Estimated by a model fitted to DFT

Q: What does surrogate HSE06 give for one Te atom in place of a host S atom paired with one Nb atom in place of a host Mo atom at nearest-neighbour distance in bulk 2H-MoS2?
A: The complex binding energy with E_F at the conduction band's bottom is 0 eV.

Q: What does ML-HSE06 give for a complex of Mn at a Hf site and an extra, interstitial H atom in m-HfO2?
A: The stabilization energy of the pair in Mn_Hf(-3) + H_i(-1) → Mn_Hf–H_i(-4) is -0.45 eV.

Task: estimate the estimated HSE06 result for Be substituting for Al with a vacant O site as its nearest neighbour in α-Al2O3.
Answer: binding energy (Fermi level at the valence band's top) 0.06 eV

Q: What does ML-HSE06 give for P at a Ga site beside Ge at a Ga site in wurtzite GaN (P63mc)?
A: The complex binding energy with E_F at the conduction band's bottom is 0.27 eV.

Task: estimate the ML-predicted HSE06 result for the first-neighbour pair formed by the F interstitial and a single Mn interstitial in silicon.
Answer: binding energy (positive if they attract) (F_i(-1) + Mn_i(+1) → F_i–Mn_i(0)) 1.3 eV

Task: estimate the ML-HSE06 result for a nearest-neighbor pair of an O atom at an interstitial site and La at a Zr site in Hf0.5Zr0.5O2 in hafnia's polar orthorhombic form, with Hf and Zr in alternate (001) planes.
Answer: energy gain upon La_Zr(-1) + O_i(+2) → La_Zr–O_i(+1) 0.95 eV

Task: estimate the estimated HSE06 result for a H_i interstitial beside a Be_i interstitial in diamond.
Answer: neutral complex dissociation energy 2.39 eV

Task: estimate the estimated HSE06 result for a Ti_Ga substitution next to substitutional Zr on the Ga sublattice in zinc-blende GaAs (F-43m).
Answer: binding energy for all-neutral constituents 0.06 eV

Q: What does surrogate HSE06 give for an interstitial N atom and P occupying one Ge site side by side in zinc-blende SiGe (an ordered alloy)?
A: The complex binding energy with E_F at mid-gap is 0.89 eV.

Q: What does ML-predicted HSE06 give for Cu on Si's site next to interstitial H in 3C-SiC?
A: The binding energy for E_F pinned at the valence band's top is 1.21 eV.

Q: What does ML-predicted HSE06 give for Te substituting for O immediately neighbouring the As_Si substitutional defect in α-quartz SiO2 (P3221)?
A: The neutral binding energy is 1.45 eV.

Task: estimate the ML-predicted HSE06 result for the nearest-neighbour pair of Ga occupying one Si site and Cd occupying one Si site in orthorhombic Si2N2O.
Answer: energy released by the reaction Cd_Si(0) + Ga_Si(0) → Cd_Si–Ga_Si(0) 0.65 eV

Task: estimate the ML-HSE06 result for substitutional arsenic on the oxygen sublattice paired with fluorine on the oxygen site in cubic Y2O3.
Answer: binding energy for all-neutral constituents 2.97 eV

Q: What does ML-estimated HSE06 give for Lu on Zn's site next to Sc on Zn's site in zinc-blende ZnSe?
A: The equilibrium binding energy at mid-gap is -0.27 eV.

Q: What does ML-predicted HSE06 give for Na on Si's site next to a vacancy of N in β-Si3N4?
A: The energy released by the reaction Na_Si(-3) + v_N(-1) → Na_Si–v_N(-4) is 0.19 eV.

Q: What does surrogate HSE06 give for Fe on Ga's site next to Te on O's site in β-Ga2O3?
A: The energy lowering upon pairing, Fe_Ga(0) + Te_O(0) → Fe_Ga–Te_O(0) is 0.18 eV.

Task: estimate the ML-estimated HSE06 result for a Li_i interstitial beside indium substituting for gallium in zinc-blende GaP.
Answer: binding energy (positive if they attract) (Fermi level at the valence band's top) 0.06 eV

Q: What does surrogate HSE06 give for a complex of one Ga atom in place of a host O atom and an empty Zr lattice site at nearest-neighbour separation in monoclinic ZrO2?
A: The complex binding energy, Ga_O(+5) + v_Zr(-4) → Ga_O–v_Zr(+1) is 6.36 eV.

Task: estimate the estimated HSE06 result for a missing zinc atom paired with interstitial lithium in zinc-blende ZnS.
Answer: binding energy evaluated at the valence band's top 0.64 eV

Task: estimate the surrogate HSE06 result for the Lu-on-Sn substitution in the first coordination shell of the Zn-on-Sn substitution in rutile SnO2 (P42/mnm).
Answer: binding energy of the complex formed via Lu_Sn(-1) + Zn_Sn(-2) → Lu_Sn–Zn_Sn(-3) -0.64 eV